# Predictions of a model fitted to DFT (not first-principles results)

Crystal	Space group	Functional	Remark	Result
Ni6CdTe2	I4mm, tetragonal	ML-r2SCAN+rVV10	-	atomic volume 14.8 A^3/atom
Fe6Si3Au2Se	R3m, rhombohedral	ML-r2SCAN	probably metallic, and in good metals electrons carry most of the heat	minimal lattice thermal conductivity (k_min) 0.827 W/m-K